Formula; Functional; Remark; E_c − E_F at the interface [eV]
monolayer MoSSe (S side down) on TaN(100); ML-r²SCAN+rVV10 with HSE06 band edges; this method failed a lab check; 0.4
monolayer GaSe on VTe2; ML-r²SCAN+rVV10 with HSE06 band edges; this method failed a lab check; 1.4
Mg(10-10)/ML ZrSe3 junction; ML-r²SCAN+rVV10 with HSE06 band edges; this method failed a lab check; 0.2
As(0001)/ML PtTe2 junction; ML-r²SCAN+rVV10 with HSE06 band edges; this method failed a lab check; 0.4